Estimated by a model fitted to DFT

When Cu(001) on Ti-ended Ti2AlC(0001) (211 MAX structure) is calculated with ML-estimated r2SCAN+rVV10 (remark: this method has passed no lab check, and failed one on pairs that react), the work of separation is 4.39 J m⁻².
When orthorhombic Pt₂Ge₃(001)/cubic LaMg(110) is calculated with ML-estimated r2SCAN+rVV10, the work of separation is 2.68 J m⁻².
When hexagonal Ho(0001)/cubic K₂SiF₆(111) is calculated with ML-estimated r2SCAN+rVV10 (remark: this method failed a lab check: work of separation), the work of separation is 0.42 J m⁻².
When cubic ZrRu(110)/trigonal Ni₂In₃(011̄1) is calculated with ML-estimated r2SCAN+rVV10, the work of separation is 2.66 J m⁻².
When cubic RuAl(111)/orthorhombic Ag₃Sn(001) is calculated with ML-estimated r2SCAN+rVV10, the work of separation is 3.25 J m⁻².
When rock-salt ThSe(100)/cubic LaS(100) is calculated with ML-estimated r2SCAN+rVV10, the work of separation is 1.43 J m⁻².
When orthorhombic TiGe₂(111)/tetragonal WSi₂(110) is calculated with ML-estimated r2SCAN+rVV10, the work of separation is 2.46 J m⁻².
We ran ML-estimated r2SCAN+rVV10 on tetragonal SnO₂(110)/tetragonal Ca₄Sb₂O(001) and found that its work of separation is 1.09 J m⁻².
We ran ML-estimated r2SCAN+rVV10 on the TiAl(101)/AlPO₄(101̄2) (berlinite type) interface (remark: this method failed a lab check: a work of adhesion's change between two substrates) and found that its work of separation is 1.16 J m⁻².
When P4/mmm PdHg(110) on P63/mmc V2AlC(0001) is calculated with ML-estimated r2SCAN+rVV10, the work of separation is 3.41 J m⁻².
When fcc Ni(111)/α-AlAsO₄(0001) is calculated with ML-estimated r2SCAN+rVV10 (remark: this method failed a lab check: work of separation), the work of separation is 1.4 J m⁻².
When Im-3m Mo(110) on Pmmn Ag3Sn(021) is calculated with ML-estimated r2SCAN+rVV10, the work of separation is 3.01 J m⁻².
When P63/mcm Hf5Ge3(10-10) on P4/mmm TiAl(110) is calculated with ML-estimated r2SCAN+rVV10, the work of separation is 3.52 J m⁻².
We ran ML-estimated r2SCAN+rVV10 on Im-3m Nb(111) on Cmcm YGe(001) and found that its work of separation is 2.88 J m⁻².
We ran ML-estimated r2SCAN+rVV10 on tetragonal CaMoO₄(001)/cubic GaP(100) and found that its work of separation is 0.79 J m⁻².
We ran ML-estimated r2SCAN+rVV10 on the Ti(0001)/Sb₂O₃(100) (valentinite type) interface (remark: this method failed a lab check: a work of adhesion's change between two substrates) and found that its work of separation is 3.8 J m⁻².
We ran ML-estimated r2SCAN+rVV10 on hexagonal C(0001)/orthorhombic Si₂CN₄(100) (remark: this method failed a lab check: work of separation) and found that its work of separation is 0.32 J m⁻².
When 4H SiC(112̄0)/monoclinic YTaO₄(001) is calculated with ML-estimated r2SCAN+rVV10, the work of separation is 2.85 J m⁻².
When tetragonal Zr₅Te₄(110)/cubic ZrB₁₂(100) is calculated with ML-estimated r2SCAN+rVV10, the work of separation is 1.86 J m⁻².
We ran ML-estimated r2SCAN+rVV10 on L12 ScRh₃(100)/cubic HfW₂(111) and found that its work of separation is 6.22 J m⁻².
When P42/mnm Ti2N(110) on I4/mcm Ta2Si(101) is calculated with ML-estimated r2SCAN+rVV10, the work of separation is 4.28 J m⁻².
We ran ML-estimated r2SCAN+rVV10 on I4/mcm W5Si3(100) on Immm Nb3B4(001) and found that its work of separation is 3.04 J m⁻².
When tetragonal Ta₂Si(101)/tetragonal CuAlS₂(101) is calculated with ML-estimated r2SCAN+rVV10 (remark: this method failed a lab check: work of separation), the work of separation is 2.04 J m⁻².
We ran ML-estimated r2SCAN+rVV10 on orthorhombic YGe(001)/B₂₇-TiB(001) and found that its work of separation is 2.59 J m⁻².